Ca-Ta-Rh-Ir compound CaTaRhIr2 in I-4m2
functional: ML-r2SCAN
C_abs/V of a small sphere in water (700–1350 nm): 6.19 μm²/μm³